Learned estimates of DFT results for possibly hypothetical materials (not simulated directly).

ML-r2SCAN+rVV10 with HSE06 band edges run on monolayer GaTe on TiS2 (remark: this method failed a lab check) finished: electron barrier = 1.8 eV
ML-r2SCAN+rVV10 with HSE06 band edges run on monolayer phosphorene on CoSi2(111) (remark: this method failed a lab check) finished: electron barrier = 0.6 eV
ML-r2SCAN+rVV10 with HSE06 band edges run on 1L-SnSe on a TiSe2 electrode (remark: this method failed a lab check) finished: electron barrier = 1.5 eV
ML-r2SCAN+rVV10 with HSE06 band edges run on 1L-HfSe2 on a Zr(10-10) electrode (remark: this method failed a lab check) finished: electron barrier = 0.3 eV
ML-r2SCAN+rVV10 with HSE06 band edges run on 1L-ZrNCl on a Fe(100) electrode (remark: this method failed a lab check) finished: electron barrier = -0.1 eV
ML-r2SCAN+rVV10 with HSE06 band edges run on monolayer MoSSe (S side down) on TiTe2 (remark: this method failed a lab check) finished: electron barrier = 0.6 eV
ML-r2SCAN+rVV10 with HSE06 band edges run on 1L-GaSe on a Ru(10-10) electrode (remark: this method failed a lab check) finished: electron barrier = 1.0 eV
ML-r2SCAN+rVV10 with HSE06 band edges run on 1L-SnS2 on a NbN(100) electrode (remark: this method failed a lab check) finished: electron barrier = 0.2 eV
ML-r2SCAN+rVV10 with HSE06 band edges run on 1L-ZrNCl on a Pb(111) electrode (remark: this method failed a lab check) finished: electron barrier = 0.1 eV
ML-r2SCAN+rVV10 with HSE06 band edges run on 1L-ZrSe2 on a TiN(100) electrode (remark: this method failed a lab check) finished: electron barrier = 0.2 eV
ML-r2SCAN+rVV10 with HSE06 band edges run on 1L-PtSe2 on a Pd(100) electrode (remark: this method failed a lab check) finished: electron barrier = 1.1 eV
ML-r2SCAN+rVV10 with HSE06 band edges run on 1L-MoSe2 on a TaN(100) electrode (remark: this method failed a lab check) finished: electron barrier = 0.5 eV
ML-r2SCAN+rVV10 with HSE06 band edges run on 1L-HfSe2 on a Ti3C2Cl2 electrode (remark: this method failed a lab check) finished: electron barrier = 0.2 eV
ML-r2SCAN+rVV10 with HSE06 band edges run on monolayer MoSSe (Se side down) on Ti(0001) (remark: this method failed a lab check) finished: electron barrier = 0.9 eV
ML-r2SCAN+rVV10 with HSE06 band edges run on 1L-PdSe2 on a Ta2Se electrode (remark: this method failed a lab check) finished: electron barrier = 0.6 eV
ML-r2SCAN+rVV10 with HSE06 band edges run on 1L-BiOI on an Os(0001) electrode (remark: this method failed a lab check) finished: electron barrier = -0.5 eV
ML-r2SCAN+rVV10 with HSE06 band edges run on monolayer GaS on TaSe2 (remark: this method failed a lab check) finished: electron barrier = 1.9 eV
ML-r2SCAN+rVV10 with HSE06 band edges run on 1L-ZrS3 on a Pd(111) electrode (remark: this method failed a lab check) finished: electron barrier = 0.4 eV
ML-r2SCAN+rVV10 with HSE06 band edges run on 1L-SnS on a Ni(100) electrode (remark: this method failed a lab check) finished: electron barrier = 0.7 eV
ML-r2SCAN+rVV10 with HSE06 band edges run on 1L-ZrS3 on a Ru(10-11) electrode (remark: this method failed a lab check) finished: electron barrier = 0.1 eV
ML-r2SCAN+rVV10 with HSE06 band edges run on monolayer SnSe2 on Tl(0001) (remark: this method failed a lab check) finished: electron barrier = 0.0 eV
ML-r2SCAN+rVV10 with HSE06 band edges run on 1L-MoS2 on a V(100) electrode (remark: this method failed a lab check) finished: electron barrier = 1.2 eV
ML-r2SCAN+rVV10 with HSE06 band edges run on 1L-SnSe2 on an Al(111) electrode (remark: this method failed a lab check) finished: electron barrier = 0.4 eV